Estimates, from a fitted model

For each compound: ML-estimated coefficient of thermal expansion [10⁻⁶/K]; ML-estimated bulk modulus B [gigapascals]
YMnPO = 13.2, 89
Al₆As = 15.1, 75
SbBr5 = 35.2, 7.8
Mg₂VNi₅Al₂ = 13.5, 134
I₀.₂Bi₀.₈ = 19.3, 30.5
Sr₄S₃N₂F₂₀ = 26.2, 33.3
SiC₀.₉₈Ge₀.₀₂ = 2.5, 219
NbInCu₂O₆ = 7.9, 124
NH4H2VO4 = 22.3, 24.3
Mo0.59Fe0.41 = 9.1, 250
cubic HfClF₇ (Pm-3m, no. 221) = 24.6, 15.4
BaNiAs2O7 = 12.1, 60
RbYb₂O₄ = 12.4, 97
cubic Mn₁.₂₅Cl₀.₇₅ (Pm-3m, no. 221) = 23.7, 39.6
Mg3.49Y0.01O1.37Bi0.63 = 17.4, 75
Li₂PdN₄O₁₂ = 30.5, 21.7
SiMoC₂ = 3.8, 232
TmTlO₃ = 8.9, 152
Si₂SSb₂ = 10.6, 34.3
Pd3MnNi2 = 13.5, 164
Li14Cr2N8S = 18.4, 70
Rb₃Li(WO₄)₂ = 31.2, 26.3
Zn11As6PHO29 = 8.2, 79
ErAl₈Fe₄ = 11.8, 123